Surrogate-model predictions

crystal; functional; remark; work of separation [J/m²]
TbHg (111) on TaB2 (10-11); ML-r2SCAN+rVV10; -; 2.55
NdSb (100) on YInO3 (10-10); ML-r2SCAN+rVV10; this method failed a lab check: work of separation; 1.45
MgAg (100) on TiSe (10-10); ML-r2SCAN+rVV10; -; 1.04
Bi (0001)–TiSi2 (111) (C54 structure) interface; ML-r2SCAN+rVV10; this method has passed no lab check, and failed one on pairs that react; 0.62
ZrW2 (110) on Fe (110); ML-r2SCAN+rVV10; -; 4.5
Co2AlSi2 (0001) on trigonal La2O3 (01-11); ML-r2SCAN+rVV10; this method failed a lab check: work of separation; 1.62
PtTe (0001) on FeCo (110); ML-r2SCAN+rVV10; -; 1.98
Mo3Al2C (110) on Lu2Ti2O7 (110); ML-r2SCAN+rVV10; this method failed a lab check: work of separation; 1.58
NbP (103) on Ca3SnO (110); ML-r2SCAN+rVV10; this method failed a lab check: work of separation; 1.27
Fm-3m ThGe(100) on R-3m NaTlO2(10-14); ML-r2SCAN+rVV10; this method failed a lab check: work of separation; 2.25
ZnGeN2 (010) on Fe2O3 (01-12); ML-r2SCAN+rVV10; -; 2.73
MgPd (110) on TaSe3 (10-1); ML-r2SCAN+rVV10; -; 0.8